Estimates from a network trained on simulations for known or invented materials:

Within ML-r²SCAN, the Mn-Ni-Pt compound MnNi$_{2}$Pt$_{8}$ [P$\bar{6}$2m, hexagonal] is found to have a reflectivity for light of wavelength 550 nm of 66.7 %.

Within ML-r²SCAN, La$_{6}$Y$_{3}$Cu$_{5}$O$_{16}$ (lanthanum yttrium copper oxide) [Aem2, orthorhombic] is found to have a DOS effective mass m*$_{DOS}$ (holes) of 6.1 m_0.

Within ML-r2SCAN+U, V2Mo2O11 [C2/m] is found to have a density ρ of 4.00 g/cm3.

Au8Al2Zn [C2/m] was studied in ML-r²SCAN, where its localized surface plasmon resonance quality factor −ε$_{1}$/ε$_{2}$ at 633 nm equals 0.90.